Surrogate-model predictions

[ML-estimated HSE06] monoclinic HfO2 (P21/c), complex of an aluminum atom occupying a hafnium site and a Cr_i interstitial (remark: shallow levels aren't counted): (-1/-2) level measured from the valence band maximum = 5.26 eV
[estimated HSE06] tetragonal SrTiO3, first-neighbour pair formed by C on the Sr sublattice and a single Ba atom replacing Sr (remark: shallow levels aren't counted): transition level above valence band (+3/+2) = 0.42 eV
[ML-predicted HSE06] wurtzite AlN, Ga atom occupying an Al site paired with Ga at a N site: neutral complex dissociation energy = 0.32 eV
[estimated HSE06] hexagonal BN, As on B's site next to interstitial Li: binding energy (positive if they attract) (As_B(0) + Li_i(+1) → As_B–Li_i(+1)) = 0.77 eV
[estimated HSE06] bixbyite In2O3, Mo on In's site next to Si on In's site: binding energy for Mo_In(+2) + Si_In(+1) → Mo_In–Si_In(+3) = -0.1 eV
[estimated HSE06] HfZrO4 (Pc), Ag_Hf-Sc_Zr pair, an ordered alloy: reaction energy gain for Ag_Hf(+1) + Sc_Zr(0) → Ag_Hf–Sc_Zr(+1) = 0.79 eV
[ML-estimated r2SCAN] Si3N4, Zn_int(+1), β-phase: migration energy = 0.12 eV
[ML-predicted r2SCAN] rock-salt TiN, Al_N–V_N pair: migration enthalpy = 3.81 eV
[ML-predicted r²SCAN] rutile titanium(IV) oxide (No. 136), diffusion of interstitial vanadium, doubly positive: migration barrier = 1.52 eV
[estimated HSE06] wurtzite GaN, Se_N-F_i complex: binding energy in the neutral charge state = 3.19 eV
[ML-estimated r2SCAN] calcium fluoride (CaF2) (Fm-3m), interstitial vanadium diffusion, fluorite-type, charge state 0: migration barrier = 1.41 eV
[ML-predicted HSE06] wurtzite BeO, complex of a single Cr interstitial and an interstitial Fe atom at nearest-neighbour separation: charge-conserving binding energy for Cr_i(+2) + Fe_i(+2) → Cr_i–Fe_i(+4) = -1.95 eV
[ML-estimated HSE06] zinc-blende ZnS (F-43m), Cl on the S site next to Fe on the Zn site: binding energy for Cl_S(+1) + Fe_Zn(-1) → Cl_S–Fe_Zn(0) = 0.86 eV
[ML-estimated HSE06] zinc-blende AlAs (F-43m), Mn interstitial and the H interstitial side by side: defect-pair binding energy for H_i(-1) + Mn_i(+1) → H_i–Mn_i(0) = 1.18 eV
[surrogate HSE06] α-Al2O3 (R-3c), complex of Cl on the O site and an extra, interstitial O atom: binding energy in the neutral charge state = 4.41 eV
[surrogate HSE06] 3C-SiC, nearest-neighbor pair of an O_i interstitial and a Re_C substitution: energy lowering upon pairing, Re_C(+1) + O_i(0) → Re_C–O_i(+1) = 0.72 eV
[ML-r2SCAN] bixbyite Sc2O3, interstitial F atoms, q = +1: long-range migration barrier = 2.16 eV
[surrogate HSE06] rock-salt MgO, F_O-Sr_Mg pair: reaction energy gain for F_O(+1) + Sr_Mg(0) → F_O–Sr_Mg(+1) = 0.18 eV
[surrogate HSE06] silicon, In_i(+3): migration barrier = 1.28 eV
[ML-estimated HSE06] InGaZnO4 (P2/m), As_Ga-Na_In pair, an ordered alloy (remark: shallow levels aren't counted): ε(+1/0) above the valence band maximum = 0.39 eV
[estimated HSE06 hybrid DFT] tetragonal GeO2, complex of a carbon dopant on a germanium site and vanadium in an interstitial position (remark: shallow levels aren't counted): transition level above valence band (+3/+2) = 2.14 eV
[estimated HSE06] GaAs, F substituting As and migrating via a As vacancy carrying total charge +1, zinc-blende: migration barrier = 2.58 eV
[ML-HSE06] B4 ZnO, nearest-neighbour pair of the Cr interstitial and Si at a site normally held by Zn: fixed-charge binding energy (q = +5) = -2.22 eV
[ML-r2SCAN] SnO2 (P42/mnm), interstitial cobalt diffusion, rutile, charge +1: rate-limiting migration barrier = 0.55 eV
[ML-predicted HSE06] ZnTe, Zr atom at an interstitial site in the +2 charge state, zinc-blende: migration energy = 1.32 eV
[ML-estimated HSE06] bulk 2H-MoS2, one Mg atom in place of a host Mo atom and Cl on the S sublattice on neighbouring sites (remark: shallow levels aren't counted): position of the 0/-1 level above the VBM = 0.2 eV
[ML-HSE06] LiTaO3 (R3c), Hf atom at an interstitial site [+4], rhombohedral: migration barrier = 3.48 eV
[ML-predicted HSE06] 2H-WSe2, S on Se's site next to a vacancy of Se: pair binding energy for a Fermi level at the conduction band's bottom = 0.1 eV
[surrogate HSE06] C-type O₃Y₂, O on the Y site neighboring the vanadium interstitial: binding energy E_b for O_Y⁰ + vanadiumᵢ²⁺ -> (O_Y-vanadiumᵢ)²⁺ (positive if bound) = 2.45 eV
[surrogate HSE06] bulk 2H-WS2, La substituting for W in the first coordination shell of Ta on the W sublattice (remark: shallow levels aren't counted): transition level above valence band (0/-1) = 0.53 eV
[ML-estimated DFT-HSE06] CdTe (cadmium telluride), fluorine dopant on a tellurium site next to a vanadium interstitial defect: binding energy (positive if they attract) (between neutral defects) = 1.07 eV
[ML-estimated HSE06] β-Ga2O3, nearest-neighbour configuration of W on the Ga sublattice and interstitial Ga: binding energy associated with W_Ga(+2) + Ga_i(+3) → W_Ga–Ga_i(+5) = -1.75 eV